Learned estimates of DFT results for known or invented materials (not simulated directly):

With ML-r²SCAN+U, we obtain for GaRb3O6 (space group Cmmm) an enthalpy of formation of -1.21 eV atom⁻¹.

With ML-r²SCAN with hybrid band edges, we obtain for Hf0.9B0.1O1.42N0.35 deposited on Si (remark: a learned potential made the glass; this method failed a lab check) a conduction band discontinuity (insulator relative to the semiconductor) of 1.24 eV.

With ML-r²SCAN, we obtain for the interface between crystalline Ru3Sc and HfO2 (remark: a learned potential made the glass) an unrelaxed W_sep of 3.62 J/m2.

With ML-r²SCAN+rVV10, we obtain for the (010) surface of Na2ZnGeO4 (space group Pc) an E_vac − E_VBM of 5.66 eV.

With ML-HSE, we obtain for P_{Se} in Th2Se5 (space group #60) (remark: further charges may be stable) a (0/-) CTL above the VBM of 0.00 eV.

With ML-r²SCAN+rVV10, we obtain for glassy germanium-antimony-tellurium-selenium (21 at.% Ge, 42 at.% Sb, 27 at.% Te and 10 at.% Se) (remark: a learned potential made the glass) an E of 28.0 GPa.

Calculations on HfMnNi2 (space group #225) with ML-r²SCAN yield a Drude plasma energy ħΩ_p of 5.20 eV.

With ML-r²SCAN with HSE06 band edges, we obtain for Se on Zn's site in ZnSe (space group P63mc) (remark: further charges may be stable) a (+/0) CTL above the VBM of 0.56 eV.

Calculations on Zr3B4C2 (space group R-3m) with ML-r²SCAN yield an estimated E_g of 0.00 eV.

Calculations on O_{As} in Ca4As2O (space group #139) with ML-HSE (remark: further charges may be stable) yield a (+/0) CTL above the VBM of 1.65 eV.

Calculations on interstitial Cl in CoAs3 (space group Im-3) with an ML model of the study of a defect (r²SCAN, against HSE06's band edges) (remark: further charges may be stable) yield a defect formation energy (DFE) with E_F at the center of the band gap, under defect-favoring growth conditions of 1.72 eV.

Calculations on the Ni4Mn3Pt (110) surface (space group #99) with ML-r²SCAN yield a surface energy per unit area of 2.10 J/m2.